Compound & Space group & System & Functional & Remark & Result \\
\hline
hexagonal Li2Mg2Zn2S5 & P63/mcm & at 300 K & ML-r²SCAN & - & isotopically pure lattice thermal conductivity 4.2 W/(m K) \\
RbMgF3 & P63/mmc & O on F's site & ML-HSE & further charges may be stable & transition level above valence band (0/-1) 4.93 eV \\
orthorhombic Pb3VTi2O9 & Pmm2 & chlorine-for-oxygen substitution, in the growth that favours it most & ML-r²SCAN with HSE06 band edges & further charges may be stable & formation energy with Fermi level in mid gap 1.66 eV \\
Sr0.5Pb0.5Zr0.5Sn0.5O3/K0.5Na0.5SbO3 heterostructure, pseudomorphic on YScO3(001) & - & - & an ML model of a dielectric-dependent hybrid + SOC & this method failed a lab check & hole barrier from the first layer into the second 1.33 eV \\
PTlSeS & P21/m & (100) surface & ML-r²SCAN+rVV10 & - & ionization potential 5.11 eV \\
orthorhombic Cr2Se & Pbcn & - & ML-PBEsol + SOC & - & resistivity at 300 K 151 μΩ cm \\
WY3 & Pmmn & - & ML-r²SCAN & - & plasma frequency 2.34 eV \\
tetragonal BeHgSi2As4 & I-4 & - & ML-r²SCAN & - & mean lattice thermal conductivity with one isotope of each element at 300 K by the Boltzmann equation in r2SCAN 8.7 W/(m K) \\
V5CuSb2O15 & P21/c & - & ML-r²SCAN & - & mean electron mass 7.1 electron masses \\
triclinic C14H20La2O10 & P-1 & - & ML-r²SCAN+rVV10 & - & mean electron mass 12.5 electron masses \\
cubic Li2AgIn & F-43m & - & ML-r²SCAN & - & energy of formation -0.29 eV per atom \\
monoclinic Mg2SnGeN4 & Pc & (210) facet & ML-r²SCAN+rVV10 & - & surface energy 2.02 J/m² \\
amorphous GeAsSeS (atomic ratio Ge:As:Se:S = 25:28:17:30) & - & - & ML-r²SCAN with HSE06's shift & a learned potential made the glass; this method failed a lab check & estimated Tauc gap 1.45 eV \\
Ba2LaNbO6 & P21/c & - & ML-r²SCAN & - & electronic permittivity 4.50 \\
tetragonal Pb2ZrTiO6(110) [perovskite (100)] covered by fcc Au(111) & - & - & ML-r²SCAN+rVV10 with HSE06 band edges & this method failed a lab check & electron barrier 1.71 eV \\
cubic Cs2NaPF6 & Fm-3m & - & ML-r²SCAN+rVV10 & - & hole mass 6.5 m_e \\
In0.8125Ga0.1875As0.5625P0.4375/InAs0.1875P0.8125 heterostructure, pseudomorphic on GaSb(001) & - & - & ML-HSE06 + SOC & this method failed a lab check & hole barrier from the first layer into the second 0.16 eV \\
amorphous Sc–Ge–Ti–O (17.8 at.% Sc, 15.6 at.% Ge, 2.9 at.% Ti and 63.7 at.% O) & - & - & ML-r²SCAN & a learned potential made the glass & formation energy -2.86 eV/atom \\
triclinic C14H18O2 & P-1 & - & ML-r²SCAN+rVV10 & - & mean electron mass 4.7 electron masses \\
orthorhombic Ca3ZnO4 & Pmn21 & - & ML-r²SCAN+U+rVV10 & - & energy of formation -2.76 eV per atom \\
monoclinic Ba2LaTaS6 & P21/c & (001) facet, from the bulk band edges & ML-HSE & - & ionization potential 5.23 eV \\
a-Mg0.6Zr0.4O1.4/AlGaAs2 & - & - & ML-r²SCAN with hybrid band edges & a learned potential made the glass; this method failed a lab check & electron barrier 1.18 eV \\
Fm-3m Rh2P(110) on Amm2 BaTiO3(010) & - & - & ML-r²SCAN+rVV10 with HSE06 band edges & this method failed a lab check & electron barrier 0.41 eV \\
orthorhombic Sc2In2Si3Ir & Cmmm & - & ML-r²SCAN & - & energy of formation -0.56 eV per atom \\